Machine-learning estimates, not calculations

compound; functional; work of separation [J/m²]
rhombohedral KYS2(0001) deposited on fluorite-type HgF2(111); ML-r²SCAN+rVV10; 0.71